amorphous Si0.94Al0.06O1.384N0.39
functional: ML-r²SCAN
remark: a learned potential made the glass
predicted gap with tail states: 4.01 eV